All values below are estimates from a machine-learned model of what the named method would give, not calculations or measurements. Some random noise has been added.

Note on substitutional Hf on the Si site and Ag at an interstitial site side by side in Si: binding energy (drop in energy from two distant neutral defects to one neutral pair) with ML-predicted HSE06 is 1.60 eV.
The defect-pair binding energy obtained with ML-predicted HSE06 for a complex of Co substituting for Ge and interstitial vanadium at nearest-neighbour separation in SiGe (F-43m) (remark: all defects neutral) is about 2.2 eV.
The ML-predicted HSE06 value of the binding energy for a complex of one O atom in place of a host Ge atom and substitutional Sr on the Ge site at nearest-neighbour separation in SiGe, ordered as zinc blende (the real alloy is random) (remark: all defects neutral) is 3.3 eV.
For one Ni atom in an interstitial position held at a single Be4V defect in Ge (remark: all defects neutral), the ML-predicted HSE06 interstitial trapping energy is 1.7 eV.
The table lists the ML-predicted HSE06 trapping energy (energy released when the neutral cluster binds one more neutral interstitial) for Pt at an interstitial site added to a vacancy whose nearest neighbours include three Al in Ge as 4.2 eV.
According to ML-predicted HSE06, the incremental interstitial binding energy for a single Cu interstitial attached to a vacancy decorated with two Zn on adjacent substitutional sites in silicon (remark: all defects neutral) equals about 2.8 eV.
When SiGe with a single Co atom replacing Si sitting right next to Sn on the Si sublattice is treated with ML-predicted HSE06, the pair binding energy (energy of the isolated neutral defects minus that of the neutral pair) is about 0.23 eV.
We consider a vacancy with one Sn and three B on neighbouring lattice sites in germanium (remark: all defects neutral), for which the ML-predicted HSE06 overall binding energy is 0.8 eV.
The ML-predicted HSE06 functional places the neutral-state binding energy for a complex of a single Ta atom replacing Ge and substitutional Sn on the Ge site at nearest-neighbour separation in SiGe, ordered as zinc blende (the real alloy is random) at about 0.5 eV.
For reference, the ML-predicted HSE06 neutral binding energy (referenced to the two isolated neutral defects, positive if pairing is favoured) for Ge (Fd-3m) with one Ga atom in place of a host Ge atom sitting right next to an extra F atom between lattice sites is about 0.9 eV.
Turning to the defect in silicon made by adding Ta at an interstitial site to a monovacancy with one Te substituted in its first shell, the ML-predicted HSE06 attachment energy (one extra neutral interstitial joining a neutral cluster, positive if bound) amounts to 3.6 eV.
